Surrogate-model predictions

Calculations on a H_i interstitial beside interstitial Cu in β-Ga2O3 with ML-predicted HSE06 yield a binding energy for E_F pinned at mid-gap of -0.15 eV.
With ML-HSE, we obtain for N at a substitutional site next to vanadium at a substitutional site in Ge (remark: shallow levels aren't counted) an E_CBM - E(0/−) of 0.01 eV.
With estimated HSE06, we obtain for a Li_i interstitial beside Be in place of one Si atom in α-quartz SiO2 (remark: shallow levels aren't counted) a +1/0 transition level relative to the CBM (downward) of 6.95 eV.
With ML-HSE06, we obtain for Lu substituting for Al paired with interstitial As at nearest-neighbour distance in zinc-blende AlAs a charge-conserving binding energy for Lu_Al(0) + As_i(0) → Lu_Al–As_i(0) of 0.34 eV.
With surrogate HSE06, we obtain for interstitial Mn beside a F interstitial in ZnTe (F-43m) (remark: shallow levels aren't counted) a 0/-1 transition level relative to the CBM (downward) of 0.35 eV.
With surrogate HSE06, we obtain for I on O's site next to Ti on Al's site in alpha-Al2O3 (R-3c) a binding energy, neutral complex from neutral partners of 2.62 eV.
Calculations on the Re_Zr substitutional defect adjacent to B occupying one Zr site in HfZrO4 (Pc) (an ordered alloy) with estimated HSE06 yield a binding energy (positive if they attract) (B_Zr(-1) + Re_Zr(+1) → B_Zr–Re_Zr(0)) of 0.46 eV.
With estimated HSE06, we obtain for the Ca_Sn-Mo_Sn complex in rutile SnO2 (P42/mnm) a binding energy of the complex formed via Ca_Sn(-1) + Mo_Sn(+2) → Ca_Sn–Mo_Sn(+1) of 1.54 eV.
Calculations on Cd_Ga with a neighbouring V_Ga carrying total charge 0 in GaSb (F-43m) (zinc-blende) with estimated r2SCAN yield an energy barrier for diffusion (excluding formation) of 1.66 eV.
Calculations on the +1 state of the interstitial F atom in GaN (P63mc) (wurtzite) with surrogate r2SCAN yield a migration energy of 1.71 eV.
Calculations on As at a Hf site next to a Cu_Hf substitution in HfSiO4 (I41/amd) with surrogate HSE06 (remark: shallow levels aren't counted) yield a thermodynamic charge transition level (0/-1) from the valence band of 1.79 eV.
With estimated HSE06, we obtain for Be on B's site next to interstitial O in BN (F-43m) a binding energy associated with Be_B(-1) + O_i(0) → Be_B–O_i(-1) of 0.42 eV.
With ML-estimated HSE06, we obtain for Ta on the Hf sublattice and interstitial Li on neighbouring sites in monoclinic HfO2 (remark: shallow levels aren't counted) a ε(+1/0) referenced to the valence band edge of 4.78 eV.
Calculations on the Cd-on-Be substitution directly beside Cd on the Be sublattice in wurtzite BeO (P63mc) with estimated HSE06 yield a fixed-charge binding energy for Cd_Be(+1) + Cd_Be(+1) → Cd_Be–Cd_Be(+2) of -0.46 eV.
Calculations on a complex of carbon on the zirconium site and nitrogen in place of one oxygen atom in ZrSiO4 (I41/amd) with ML-estimated HSE06 (remark: shallow levels aren't counted) yield a transition level above valence band (0/-1) of 2.3 eV.
With ML-predicted HSE06, we obtain for the first-neighbour pair formed by Ti at a site normally held by Zn and the Co_i defect in cubic ZnS (remark: shallow levels aren't counted) a +1/0 transition level relative to the CBM (downward) of 0.59 eV.
Calculations on a nearest-neighbor pair of a vacancy on the O site and a Mg_La substitution in hexagonal La2O3 with ML-predicted HSE06 (remark: shallow levels aren't counted) yield a -1/-3 charge-state transition energy above the VBM of 5.15 eV.
Calculations on the 1NN complex of substitutional Hf on the Ti site with the Ti monovacancy in anatase TiO2 with surrogate HSE06 yield a binding energy (positive if they attract) (Fermi level at the conduction band's bottom) of 0.08 eV.
Calculations on the Ca_Zr-V_Zr complex in monoclinic ZrO2 with ML-predicted HSE06 (remark: shallow levels aren't counted) yield a ε(-2/-4) − E_V of 2.21 eV.
With estimated HSE06, we obtain for the 1NN complex of Ba occupying one Y site with interstitial F in C-type Y2O3 a binding energy for all-neutral constituents of 1.08 eV.
Calculations on Be_Cd + V_Cd complex, q = -2 in CdTe (F-43m) (zinc-blende) with ML-r2SCAN yield a migration energy of 1.41 eV.
With ML-estimated HSE06, we obtain for Pd migration by the interstitial mechanism in InP (F-43m) (zinc-blende, charge +1) a migration barrier of 0.42 eV.
Calculations on a single Cu interstitial as a nearest neighbour of one Sn atom in place of a host Ga atom in zinc-blende GaP (F-43m) with ML-predicted HSE06 yield a binding energy with pair and constituents neutral of 1.06 eV.
Calculations on a complex of O occupying one C site and As at a site normally held by C at nearest-neighbour separation in 4H-SiC (P63mc) with ML-estimated HSE06 yield a binding energy (positive if they attract) (As_C(+1) + O_C(+2) → As_C–O_C(+3)) of -0.77 eV.